Machine-learning estimates, not calculations

With ML-HSE06, we obtain for Ti on the In sublattice adjacent to the K_i defect in bixbyite In2O3 in Ia-3 a neutral-state association energy of -0.19 eV.

With surrogate HSE06, we obtain for the Se-on-Si substitution immediately neighbouring the Co interstitial in silicon an energy gain upon Se_Si(0) + Co_i(0) → Se_Si–Co_i(0) of 0.63 eV.

Calculations on Lu on the Hf sublattice paired with the Cu-on-Hf substitution at nearest-neighbour distance in m-HfO2 with ML-predicted HSE06 yield a binding energy when E_F lies at the conduction band's bottom of -0.43 eV.

Calculations on Al on the Mg sublattice with substitutional Y on the Mg site as its nearest neighbour in B1 MgO with surrogate HSE06 yield a binding energy (positive if they attract) (Al_Mg(+1) + Y_Mg(0) + e⁻ → Al_Mg–Y_Mg(0)) of 0.46 eV.

Calculations on Y on Al's site next to interstitial F in sapphire (Al2O3) with ML-estimated HSE06 yield a neutral complex dissociation energy of 0.72 eV.

With ML-HSE06, we obtain for Re substituting for Ga directly beside the S_O substitutional defect in crystalline InGaZnO4, with Ga and Zn ordered in rows a binding energy (positive if they attract) (Re_Ga(+4) + S_O(0) → Re_Ga–S_O(+4)) of -0.06 eV.

With surrogate HSE06, we obtain for calcium in place of one zirconium atom paired with substitutional gallium on the hafnium sublattice in Hf0.5Zr0.5O2 in hafnia's polar orthorhombic form, with Hf and Zr in alternate (001) planes a binding energy with pair and constituents neutral of 0.98 eV.

Calculations on an extra, interstitial Co atom beside substitutional Hf on the Al sublattice in rhombohedral LaAlO3 in R-3c with ML-estimated HSE06 yield a binding energy of the +2 complex of 0.02 eV.